A fitted model's guesses for materials that may not exist (not first-principles results).

BeCa2Sb2 (#2) | ML-r2SCAN | B_0: 43 GPa
Mg15Si8Sr (#160) | ML-r2SCAN | B_0: 55 GPa
GaMn2NNi (#123) | ML-r2SCAN | B_0: 139 GPa
NaAlCuSn2 (P4/mmm) | ML-r2SCAN | B_0: 54 GPa
Sr3CuPbS7 (P63) | ML-r2SCAN | B_0: 43 GPa
Ni(ClO3)2·2H2O (P21/c) | ML-r2SCAN+U+rVV10 | B_0: 27 GPa
Fe7Mg14Ni26Si7 (#164) | ML-r2SCAN | B_0: 141 GPa
ordered AgGe0.75Si0.25O2F (#3) | ML-r2SCAN | B_0: 74 GPa
C6H7NO3S (#5) | ML-r2SCAN+rVV10 | B_0: 15 GPa
C2H12Cu2N2O10P2 (#14) | ML-r2SCAN+U+rVV10 | B_0: 44 GPa
BaSrAlTaO6 (P63/mmc) | ML-r2SCAN | B_0: 168 GPa
AlLaNY2 (#123) | ML-r2SCAN | B_0: 84 GPa
Ga7TaSi8O28 (P1) | ML-r2SCAN | B_0: 136 GPa
CeCl5Sr (#15) | ML-r2SCAN+U | B_0: 38 GPa
HIn2Rh3 (#8) | ML-r2SCAN | B_0: 174 GPa
Al16MgN22Si4 (#121) | ML-r2SCAN+rVV10 | B_0: 213 GPa
ordered CsNaZn0.5Cd0.5GeSe4 (#2) | ML-r2SCAN+rVV10 | B_0: 20 GPa
Sn3O2 (Fddd) | ML-r2SCAN+rVV10 | B_0: 32 GPa
HgNa2S4Sn (#14) | ML-r2SCAN+D4 | B_0: 26 GPa
C5Hf2Lu4Si10Y2 (#8) | ML-r2SCAN | B_0: 125 GPa
C9Cr22FeHo3Mo (#12) | ML-r2SCAN | B_0: 159 GPa
Au2Mo3Si6 (#71) | ML-r2SCAN | B_0: 188 GPa
LaPdPO (P4/nmm) | ML-r2SCAN | B_0: 96 GPa
ordered Ba0.5Sr0.5ZrO3 (#140) | ML-r2SCAN | B_0: 160 GPa